Machine-learning estimates, not calculations

surrogate r2SCAN+rVV10 run on R-3m Y2C(10-14) on Fm-3m Ni(100) finished: work of separation = 3.06 J/m²
surrogate r2SCAN+rVV10 run on orthorhombic RbO(011) grown on rhombohedral GaF3(0001) finished: work of separation = 0.84 J/m²